Approximate values from a learned model for known or invented materials (not first-principles results).

When Fe3Y4Si (space group Pmm2) is calculated with ML-r²SCAN, the intraband plasma frequency is 1.8 eV.
When Cu3TiHf2Y6 (space group Amm2) is calculated with ML-r²SCAN, the intraband plasma frequency is 1.7 eV.